Surrogate-model predictions

- OsAl2(001)/SnO2(100) interface: estimated r²SCAN+rVV10 work of separation W_sep 2.48 J m-2
- NbRu(101)/Rb3AuO(110) interface: estimated r²SCAN+rVV10 (remark: this method failed a lab check: work of separation) work of separation W_sep 1.75 J m-2
- SiTe2(0001)/Ti5Si3(0001) interface: estimated r²SCAN+rVV10 work of separation W_sep 2.72 J m-2
- Ru(0001)/Tc(0001) interface: estimated r²SCAN+rVV10 work of separation W_sep 6.23 J m-2
- film of Ce(111) on Co-terminated CoSi(111) (FeSi structure): estimated r²SCAN+rVV10 (remark: this method has passed no lab check, and failed one on pairs that react) work of separation W_sep 3.33 J m-2
- AlNbO4(001)/MgSe(100) interface: estimated r²SCAN+rVV10 work of separation W_sep 0.34 J m-2
- TiSi2(010) [Cmcm]/Tm(0001) interface: estimated r²SCAN+rVV10 work of separation W_sep 3.7 J m-2
- Ni3Se2(10-11)/CdAs2(110) interface: estimated r²SCAN+rVV10 (remark: this method failed a lab check: work of separation) work of separation W_sep 0.74 J m-2